These calculated values have been blurred a little, so none is exact

A complex of Ti in place of one Al atom and substitutional Y on the Al sublattice in alpha-Al2O3 in R-3c was studied in approximate HSE06, where its location of ε(0/-1) above the valence band edge equals 6.59 eV.
Nitrogen substituting for oxygen in wurtzite ZnO was studied in approximate HSE06, where its 0/-1 thermodynamic level (from VBM) equals 1.06 eV.
F in place of one O atom next to a vacancy on the O site in monoclinic HfO2 in P21/c was studied in approximate HSE06, where its position of the -1/-2 level above the VBM equals 5.73 eV.